Estimates from a network trained on simulations (not first-principles results).

At the ML-r2SCAN with hybrid band edges level, a film of a-Er0.7Ti0.3O1.65 on InGaSb2 (remark: a learned potential made the glass; this method failed a lab check; 4f levels left out) shows a CBM of Er0.7Ti0.3O1.65 relative to InGaSb2 of 2.53 eV. At the ML-r2SCAN with hybrid band edges level, amorphous Al2Sn2Se7 on monolayer WSe2 (remark: a learned potential made the glass; this method failed a lab check) shows a CBM of Al2Sn2Se7 relative to WSe2 of 0.27 eV. At the ML-r2SCAN with hybrid band edges level, amorphous Nd2Zn2O5 on Ge (remark: a learned potential made the glass; this method failed a lab check; 4f levels left out) shows a CBM of Nd2Zn2O5 relative to Ge of 1.63 eV. At the ML-r2SCAN with hybrid band edges level, a film of a-P0.6Ta0.4O2.5 on In2AsP (remark: a learned potential made the glass; this method failed a lab check) shows a CBM of P0.6Ta0.4O2.5 relative to In2AsP of 2.93 eV.